Crystal	Space group	Case	Functional	Tensile surface stress averaged over directions [N/m]
Pb2PtBr6	P21/c	(100) surface	ML-r2SCAN+rVV10	0.24